Estimates, from a fitted model

For each compound: ML-estimated dielectric constant; ML-estimated bandgap [eV]
Na3AlCrHS4 8.5 2.23
LiSb2PO6 10.6 3.95
MgTa2Si2Pb2O12 39.7 4.04
Sn3PtCO9 12.2 2.78
Ba2TbNb0.75V0.25Ce0.018O6.036 37.5 3.21
HoIrTaO6 19.0 0.92
Na0.05Ti0.02Cu0.093Zn0.837O 9.9 2.85
CsK3I4 5.1 5.74